Machine-learning estimates, not calculations

[surrogate r²SCAN+rVV10] rutile-structured SiO2(100)–Os(0001) interface (remark: this method failed a lab check: a work of adhesion's change between two substrates): work of separation = 0.46 J/m²
[surrogate r²SCAN+rVV10] I-42d AgInSe2(101) on Fm-3m BaF2(110): work of separation = 0.44 J/m²
[surrogate r²SCAN+rVV10] hexagonal WC(10-10)/orthorhombic V3B4(001): work of separation = 6.67 J/m²
[surrogate r²SCAN+rVV10] cubic NdTe(100)/orthorhombic GeAsSe(001) (remark: this method failed a lab check: work of separation): work of separation = 0.66 J/m²
[surrogate r²SCAN+rVV10] cubic FeCo(110)/monoclinic TiO(201): work of separation = 3.35 J/m²
[surrogate r²SCAN+rVV10] P63/mmc Co(10-10) on Fd-3m MgCu2(100): work of separation = 2.97 J/m²
[surrogate r²SCAN+rVV10] Cmcm BaPd(111) on P63/mmc Lu(0001): work of separation = 2.12 J/m²
[surrogate r²SCAN+rVV10] P42/mnm CrO2(110) on Pm-3m BaZrO3(100) (remark: this method failed a lab check: work of separation): work of separation = 1.12 J/m²
[surrogate r²SCAN+rVV10] cubic Pt(110)/cubic Mo3Si(110): work of separation = 6.23 J/m²
[surrogate r²SCAN+rVV10] hexagonal Ru7B3(0001)/orthorhombic Ga(001): work of separation = 4.04 J/m²
[surrogate r²SCAN+rVV10] rhombohedral ZnGeO3(0001)/GaSe(0001) (P-6m2): work of separation = 0.39 J/m²
[surrogate r²SCAN+rVV10] cubic CdTe(111)A/rhombohedral SmSI(0001): work of separation = 0.25 J/m²
[surrogate r²SCAN+rVV10] tetragonal NbAs(001)/cubic Nb(110): work of separation = 4.76 J/m²
[surrogate r²SCAN+rVV10] P63/mmc Os(10-11) on P63/mmc V2AlC(0001): work of separation = 6.5 J/m²
[surrogate r²SCAN+rVV10] tetragonal Zr3GeO8(101)/orthorhombic Bi2Al4O9(010): work of separation = 1.09 J/m²
[surrogate r²SCAN+rVV10] Fm-3m Co2MnGe(100) on P-3m1 TiS2(0001) (remark: this method failed a lab check: work of separation): work of separation = 2.1 J/m²